Rough figures, taken from calculations and perturbed at random.

The approximate r2SCAN meta-GGA result for the highest saddle-point energy for solute jumps of vacancy-mediated Re diffusion on the Ti sublattice in hcp Ti is 1.49 eV.
The approximate HSE06 hybrid DFT value of the trap level Et − Ev (0/−) for the Fe–P complex (FeGa–PN) in wurtzite GaN is about 2.36 eV.
With approximate HSE06 hybrid DFT, the pair binding energy for p-type limit, EF = Ev (> 0 is attractive) for the F–vacancy complex (FO–VGe) in rutile GeO2 (remark: F_O–v_Ge(+2) can rearrange into a lower defect; the host may rearrange around F_O–v_Ge(+2); a lower state of F_O–v_Ge(+2) may be missing; F_O–v_Ge can rearrange into a lower defect; v_Ge(0) can rearrange into a lower defect; the host may rearrange around v_Ge(0); v_Ge can rearrange into a lower defect) is 2.0 eV.
Property: segregation energy at the most favorable site; system: S dissolved in Ir at 650 K; approximate r2SCAN meta-GGA value: -2.01 eV.
The approximate r²SCAN+rVV10 with HSE06 band edges value of the φBn for a tetragonal FeNi (100) contact to orthorhombic Si2CN4 (100) (remark: this method failed a lab check: a barrier's change between two metals on one substrate) is about 3.45 eV.
The approximate HSE06 hybrid DFT value of the pair binding energy for EF = Ev + Eg/2 (> 0 is attractive) for the C–C complex (CS–CS) in molybdenite (MoS2) (P63/mmc, No. 194) is about 1.48 eV.
Method: approximate HSE06 hybrid DFT; property: segregation energy from bulk Si0.75Ge0.25; structure: interstitial Li at the Si0.75Ge0.25/Si(110) interface (1.19×10¹⁴ atoms/cm²) (remark: the alloy is an ordered stand-in); value: about 0.01 eV.
Evaluating the metastable trap level Et − Ev (4+/3+) for the N–P complex (NO–PSi) in zircon-type HfSiO4 with approximate r2SCAN meta-GGA gives about -0.5 eV.
Approximate HSE06 hybrid DFT predicts the relative energy E_rel on a lattice site in the 1st atomic plane of Ge (main interface site taken as zero) for substitutional Al on the Ge site at the GaAs/Ge(110) interface (1.46×10¹⁴ atoms/cm²) to be -0.01 eV.
Checked the approximate HSE06 + spin-orbit coupling dopant segregation energy referenced to the bulk for B for Si in plane 1 (site 4, with 3 Ti and 3 Si as neighbours) at a contact of amorphous Ti0.50Si0.50 on Si, sample 13 and got -1.27 eV.
The approximate r²SCAN+rVV10 with HSE06 band edges prediction for the ΔEv (film relative to the substrate) of cubic SrTiO3 (110) on cubic Y2O3 (110) is about 0.12 eV.
If you need the ΔSBH for electrons for As for Si in plane 5 (site 3, with 4 Si as neighbours) at a contact of amorphous Ti0.50Si0.50 on Si, wide sample 3, approximate r²SCAN (VASP, unrelaxed) gives -0.3 eV.
For reference, the approximate r²SCAN+rVV10 separation work for the orthorhombic LaAsTe (001)/rhombohedral MgTiO3 (0001) interface is 0.5 J/m².
Approximate PBE0 trap level Et − Ev (3+/2+) for the Ca–N complex (CaZr–NO) in baddeleyite (ZrO2): about 1.4 eV.
The approximate r²SCAN with HSE06 band edges data give the φBp for a WNi4/GaP (001) stack (remark: this method failed its lab check) as about 0.97 eV.
Result for a VB2/ZnSe (001) stack (remark: this method failed its lab check), approximate r²SCAN with HSE06 band edges level, φBp: about 1.6 eV.
System: substitutional S on Si site 1, coordinated by 2 Ti and 4 Si, on the film side of the interface between Si and amorphous Ti0.50Si0.50 (wide sample 4); functional: approximate r²SCAN (Ansatz, on VASP's structure, force limit: 0.015); dopant segregation energy referenced to the bulk: -3.21 eV.
According to approximate HSE06 hybrid DFT, the pair binding energy for neutral defects (> 0 is attractive) for the O–P complex (OC–PSi) in 4H-SiC equals about 2.0 eV.
